Surrogate-model predictions

formula  method  remark  interface separation energy [J m-2]
orthorhombic BaTiO3(100) with a hexagonal Mg(0001) overlayer  surrogate r2SCAN+rVV10  this method failed a lab check: work of separation  1.32